A fitted model's guesses for real and hypothetical materials.

When melt-quenched amorphous 83.7SiO2·14La2O3·2.3Al2O3 is calculated with ML-r2SCAN (remark: a learned potential made the glass), the form. energy is -3.12 eV/atom. When melt-quenched amorphous Sb17Se63S20 is calculated with ML-r2SCAN+D3 (remark: a learned potential made the glass), the form. energy is 0.00 eV/atom.